Learned estimates of DFT results for materials that may not exist (not first-principles results):

Compound	Symmetry	Functional	Reflectance (λ = 650 nm) [%]
NiPdPtZn	No. 150	ML-r²SCAN	63.1
Nb2CuPb	No. 123	ML-r²SCAN	54.3
Ba2Cu2Bi8Au3	No. 12	ML-r2SCAN+rVV10	62.1
Hf3Mg7Ga51Bi2Rh2	No. 160	ML-r²SCAN	71.2
BaAuSc2Sn	No. 107	ML-r²SCAN	47.3
FeSn2Ge	No. 164	ML-r²SCAN	62.4
NiPtGa	No. 189	ML-r²SCAN	57.7
HfCrAs	No. 189	ML-r²SCAN	51.8
Ca2Pt4Si3Sb	No. 115	ML-r²SCAN	63.1
ScVB4	No. 191	ML-r²SCAN	55.7
Zr6Ta4Zn3As8	No. 127	ML-r²SCAN	51.8
Y3Al9CuRh2	No. 62	ML-r²SCAN	54.6
Ti5Mg2Si2	No. 64	ML-r²SCAN	54.2
Ca4Mg9Ta3Mn4W12	No. 123	ML-r²SCAN	56.1
Ba4Cu5Sn6	R3m	ML-r²SCAN	46.4
Sc4InAl5	No. 83	ML-r²SCAN	55.5
NbInSn	No. 180	ML-r²SCAN	51.8
CsYbTe2	R-3m	ML-r2SCAN+rVV10	12.9
IrNi2Zn3	No. 123	ML-r²SCAN	61.3
LaNiPO	No. 129	ML-r²SCAN	28.5
V3Rh7P2	No. 12	ML-r²SCAN	62.0
Ba6Fe15Co2Ni4	P-1	ML-r2SCAN+rVV10	51.6
MgZr3Cr4GeB12	No. 1	ML-r²SCAN	51.8
Nb12Ge3Pt	No. 47	ML-r²SCAN	63.0